Estimated by a model fitted to DFT

At the surrogate HSE06 level, Fe on Hf's site next to In on Hf's site in hafnon (HfSiO4) shows a binding energy (positive if they attract) (Fermi level at mid-gap) of -0.3 eV.

At the estimated HSE06 level, substitutional Be on the Ga sublattice next to a Cr interstitial in cubic GaAs shows a complex binding energy, Be_Ga(-1) + Cr_i(+1) → Be_Ga–Cr_i(0) of 0.54 eV.

At the ML-HSE06 level, substitutional C on the Zr sublattice next to substitutional W on the Zr sublattice in monoclinic ZrO2 shows an equilibrium binding energy at the host's own trapped hole's level of 0.06 eV.

At the ML-predicted HSE06 level, interstitial N beside a Fe atom at an interstitial site in wurtzite ZnO [P63mc] shows a binding energy at E_F = the conduction band's bottom of 1.29 eV.

At the ML-HSE06 level, the nearest-neighbour configuration of S occupying one Si site and an interstitial Cr atom in diamond cubic Si [Fd-3m] shows a binding energy with the Fermi level at the conduction band's bottom of 1.4 eV.

According to estimated HSE06, a nearest-neighbor pair of a missing tungsten atom and gallium substituting for tungsten in tungstenite (WS2) [P63/mmc] has a defect-pair binding energy for Ga_W(-1) + v_W(0) → Ga_W–v_W(-1) of 0.94 eV.

At the ML-predicted HSE06 level, the Te_O-Be_i complex in anatase TiO2 shows an energy gain upon Te_O(+6) + Be_i(+2) → Te_O–Be_i(+8) of -1.03 eV.

At the estimated HSE06 level, a magnesium dopant on a hafnium site neighboring a vanadium interstitial in orthorhombic HfO2 [Pca21] shows a binding energy of the complex ((Mg(Hf)-vanadium(i))^{4-} from Mg(Hf)^{2-} + vanadium(i)^{2-}, positive = bound) of -0.3 eV.

According to estimated HSE06, Sn on Mg's site next to interstitial Mn in rock-salt MgO has a binding energy of the +5 complex of -2.35 eV.

At the ML-predicted HSE06 level, a complex of an indium atom occupying an aluminum site and manganese on the aluminum site in alpha-Al2O3 [R-3c] shows a fixed-charge binding energy for In_Al(0) + Mn_Al(+2) → In_Al–Mn_Al(+2) of 0.09 eV.

According to ML-HSE06, a nearest-neighbor pair of an extra, interstitial beryllium atom and a vacancy on the nitrogen site in wurtzite GaN has a neutral complex dissociation energy of 2.69 eV.

According to ML-HSE06, the 1NN complex of substitutional Pd on the Si site with Sc at a site normally held by Si in 4H-SiC has a binding energy at E_F = mid-gap of -0.3 eV.

According to ML-predicted HSE06, Br on the O sublattice and Ca at a site normally held by Sn side by side in rutile SnO2 [P42/mnm] has a binding energy of the +3 complex of 2.64 eV.

According to estimated HSE06, Mg substituting for Si with Na on the Si sublattice as its nearest neighbour in α-quartz SiO2 has a binding energy (positive if they attract) (between neutral defects) of 4.11 eV.

At the surrogate HSE06 level, the 1NN complex of the Sn-on-Si substitution with Si occupying one N site in beta-Si3N4 [P63/m] shows a complex binding energy for total charge -3 of 0.51 eV.

According to surrogate HSE06, the nearest-neighbour pair of one Nb atom in place of a host Al atom and the Y-on-Al substitution in wurtzite AlN [P63mc] has a stabilization energy of the pair in Nb_Al(-1) + Y_Al(0) → Nb_Al–Y_Al(-1) of 0.47 eV.